Output of a DFT surrogate for materials that may not exist.

When PuCl4 (space group C2/m) is calculated with ML-r²SCAN+rVV10 shifted to the HSE06 gap, the static index of refraction (electronic only) is 1.97.
We ran ML-r²SCAN+rVV10 shifted to the HSE06 gap on CaTcO$_4$I (space group C2/m) and found that its static index of refraction (electronic only) is 2.06.
When BaSrCuO$_3$ (space group Cmcm) is calculated with ML-r²SCAN shifted to the HSE06 gap, the static index of refraction (electronic only) is 2.05.
When Sc$_2$TiO$_5$ (space group C2) is calculated with ML-r²SCAN shifted to the HSE06 gap, the static index of refraction (electronic only) is 2.05.
We ran ML-r²SCAN+rVV10 shifted to the HSE06 gap on LiAsTeO$_6$ (space group P6$_3$/m) and found that its static index of refraction (electronic only) is 1.86.
When TiO(NO$_3$)$_2$ (space group C2/c) is calculated with ML-r²SCAN+rVV10 shifted to the HSE06 gap, the static index of refraction (electronic only) is 1.89.
When Sr7CaAs8Se3S21 (space group P-1) is calculated with ML-r²SCAN+rVV10 shifted to the HSE06 gap, the static index of refraction (electronic only) is 2.43.
We ran ML-r²SCAN shifted to the HSE06 gap on CaMn2O5 (space group P-1) and found that its static index of refraction (electronic only) is 2.32.
We ran ML-r²SCAN+rVV10 shifted to the HSE06 gap on Pt$_5$H$_4$N$_2$O$_7$U (space group P2$_1$/c) and found that its static index of refraction (electronic only) is 2.60.
We ran ML-r²SCAN shifted to the HSE06 gap on As5P5H6O18 (space group P-1) and found that its static index of refraction (electronic only) is 1.68.
When Rb$_5$Sc$_3$WO$_{10}$ (space group P$\bar{4}$m2) is calculated with ML-r²SCAN shifted to the HSE06 gap, the static index of refraction (electronic only) is 1.80.
When Sr$_6$GeO$_8$ (space group Fm$\bar{3}$m) is calculated with ML-r²SCAN shifted to the HSE06 gap, the static index of refraction (electronic only) is 1.81.
We ran ML-r²SCAN+rVV10 shifted to the HSE06 gap on C16H11SbO2 (space group P-1) and found that its static index of refraction (electronic only) is 1.92.
We ran ML-r²SCAN shifted to the HSE06 gap on GaAl$_2$(VO$_4$)$_3$ (space group C2) and found that its static index of refraction (electronic only) is 1.79.
When Fr2PbIBrCl2 (space group I4mm) is calculated with ML-r²SCAN shifted to the HSE06 gap + SOC, the static index of refraction (electronic only) is 1.91.
We ran ML-r²SCAN+rVV10 shifted to the HSE06 gap on AgICl$_2$ (space group R$\bar{3}$m) and found that its static index of refraction (electronic only) is 2.22.